Rough figures, taken from calculations and perturbed at random

Within approximate HSE06, substitutional Zn on the Al sublattice in wurtzite AlN [P63mc] is found to have a transition level for +1/0 relative to the VBM of 0.01 eV.